Estimated by a model fitted to DFT

compound; symmetry; case; theory; result
beta-gallium oxide; -; pair made of a Ga self-interstitial and an O self-interstitial; ML-HSE06; E_bind for Ga(i)^3+ + O(i)^0 → (Ga(i)–O(i))^3+ (energy released on pairing) 0.46 eV
rutile GeO2; P42/mnm; Be on Ge's site next to Ga on Ge's site; estimated HSE06; E_bind for Fermi level in the middle of the gap (energy released on pairing) -0.71 eV
B4 zinc oxide; -; pair made of an Ag-for-Zn substitution and an As-for-Zn substitution; ML-estimated HSE06; E_bind for Ag(Zn)^- + As(Zn)^+ → (Ag(Zn)–As(Zn))^0 (energy released on pairing) 0.73 eV
wurtzite GaN; P63mc; Mo on Ga's site next to interstitial Ga; estimated HSE06; E_bind for Mo(Ga)^0 + Ga(i)^+ + e⁻ → (Mo(Ga)–Ga(i))^0 (energy released on pairing) 1.96 eV